Within ML-DFT (r2SCAN), the (111) surface of Al3B2 (space group Cmmm) is found to have a work function of 4.13 eV.
Within ML-DFT (r2SCAN), 79.3GeO2-14.9Al2O3-5.7TiO2 glass (mol%) (remark: a learned potential made the glass) is found to have a formation energy of -2.39 eV/atom.
BaCaCu4Au4S6 (space group C2/m) (at 300 K) was studied in ML-DFT (r2SCAN), where its isotopically pure lattice thermal conductivity equals 0.77 W/(m K).
The (010) surface plane of Ga2ZnCa2Si3O12 (space group No. 2) (from the bulk band edges) was studied in ML-DFT (r2SCAN), where its ionization energy equals 7.53 eV.
Ta4YS8 (space group No. 71) was studied in ML-DFT (r2SCAN), where its estimated band gap equals 0.00 eV.
Within ML-r2SCAN+rVV10 with HSE06 band edges, CdTe(110) (F-43m) with a TiO2(101) (I41/amd) overlayer is found to have a valence offset (film less substrate) of -2.97 eV.
Within ML-hybrid DFT (HSE06), W5Ni2Mg3Ba10N20 (space group No. 1) is found to have an electronic permittivity of 5.13.
Within ML-r2SCAN+rVV10 with HSE06 band edges, a TiSb2(110) (I4/mcm) contact on SrF2(111) (Fm-3m) (remark: this method failed a lab check) is found to have an electron barrier of 2.67 eV.
The (010) surface of Sc3InS6 (space group Pnnm) (from the bulk band edges) was studied in ML-DFT (r2SCAN), where its ionization energy equals 6.27 eV.
Within ML-r2SCAN+rVV10, AgLiRb4Cs2F8 (space group No. 63) is found to have a hole mass of 9.6 m_e.
The (201) surface plane of TaMg3N4 (space group No. 20) was studied in ML-r2SCAN+rVV10, where its surface energy equals 1.32 J/m2.
AuPdLa2 (space group No. 38) was studied in ML-DFT (r2SCAN), where its plasma frequency equals 4.37 eV.
Within ML-r2SCAN+rVV10 with HSE06 band edges, the Zn(0001)–ML MoS2 interface (remark: this method failed a lab check) is found to have an electron barrier of 0.37 eV.
K2MgAu2 (space group Immm) was studied in ML-r2SCAN+rVV10, where its shear modulus equals 12.7 GPa.
bilayer GdGaS3 was studied in ML-r2SCAN+rVV10 (remark: this method failed a lab check), where its work of separation equals 0.309 J/m².
Within ML-r2SCAN+rVV10, a film of LiOH(001) (P4/nmm) on BaSe(100) (Fm-3m), fit 2 (remark: this method failed a lab check) is found to have a work of separation of 0.36 J/m².